Estimates, from a fitted model

# ML-estimated elastic constant C12 [GPa]
CsRbCl2, 7.9
SrZn, 20.8
GeFeBiSrO6, 68
La23Ni7Ga0.4Mg3.6, 29.1
K2SeF6, 15.8
CoI3 (P63/mcm, #193), 11.0